Approximate values from a learned model for real and hypothetical materials

ML-r2SCAN meta-GGA run on Al3CuPdGaZr3 (P-6) finished: intraband plasma frequency = 2.6 eV
ML-r2SCAN meta-GGA run on NiZn3 (P63cm), (11-20) surface finished: surface energy = 1.3 J/m²
ML-r2SCAN on a learned potential's paths run on Pt3IrFe2Zn18Sc4Pr2 (Fm-3m), V_Pr migration, path: the easiest finished: migration energy = 2.2 eV
ML-r2SCAN meta-GGA run on W3Nb on amorphous SiO2 (remark: a learned potential made the glass; this method failed a lab check) finished: effective work function = 4.0 eV
ML-r2SCAN+rVV10 run on TiN(100) on LaOS(201) (remark: this method failed a lab check) finished: work of interfacial separation = 1.1 J/m²
ML-r2SCAN+rVV10 run on non-crystalline Al2O3-SrO-HfO2 (molar ratio 62.6:29.3:8.1) (remark: a learned potential made the glass) finished: mass density ρm = 3.7 g/cm³
ML-r2SCAN meta-GGA run on U3TaMn16N16 (P-42m) finished: formation enthalpy = -0.8 eV atom⁻¹
ML-r2SCAN meta-GGA run on crystalline Co3Al on amorphous ZrO2 with 7 O/nm² between them (remark: a learned potential made the glass; this method failed a lab check) finished: effective work function = 4.5 eV
ML-r2SCAN+rVV10 run on C6H14I6N2Pt (R-3m) finished: me* = 1.2 m_e
ML-r2SCAN meta-GGA run on CoCd10V8Ti3O36 (R3m) finished: me* = 6 m_e
ML-r2SCAN meta-GGA run on Cu3VB4 (P2_1/m) finished: formation enthalpy = -0.2 eV atom⁻¹
ML-HSE06 hybrid DFT run on FeInScYO6 (R-3) finished: estimated band gap = 3.9 eV
ML-r2SCAN+rVV10 run on HfCaK2Se4 (P2/m) finished: effective hole mass = 0.7 m_e
ML-r2SCAN+rVV10 run on In(101) on TeO2(101) (paratellurite structure) (remark: this method failed a lab check) finished: work of separation (WoS) = 0.6 J/m²
ML-HSE06 hybrid DFT run on PbSb2O6 (P-31m) finished: optical dielectric constant = 3.9
ML-HSE06 hybrid DFT run on NiSr2O4 (I4/mmm) finished: estimated band gap = 0.0 eV
ML-r2SCAN+rVV10 run on ordered FrI0.5Br0.5 (R-3m) finished: me* = 0.3 m_e
ML-r2SCAN meta-GGA run on Sc3HfZr2 (Pmmn), (011) surface finished: surface energy = 1.5 J/m²
ML-HSE06 + spin-orbit coupling run on Al0.75In0.25Sb/AlSb0.4375As0.5625 heterostructure grown on ZnTe(110) (remark: this method failed a lab check) finished: conduction band lineup (second layer measured from the first layer) = -0.1 eV
ML-r2SCAN meta-GGA run on Ca3Y2Hf2Ge3N3 (C2/m) finished: bulk modulus B0 = 89 GPa
ML-r2SCAN+rVV10 run on bilayer ScAgP2S6 (remark: this method failed a lab check) finished: interlayer separation energy = 0.24 J/m²
ML-HSE06 hybrid DFT run on non-crystalline GeO2-SrO (molar ratio 79:21) (remark: a learned potential made the glass) finished: estimated gap with tail states = 4.5 eV
ML-r2SCAN meta-GGA run on non-crystalline TeO2–Ta2O5 (73.4 mol% TeO2, 26.6 mol% Ta2O5) (remark: a learned potential made the glass) finished: static dielectric constant = 22
ML-RPBE run on Ni2TiSrAs3(111) (Pm-3n) finished: ΔE_H (RPBE) = -0.1 eV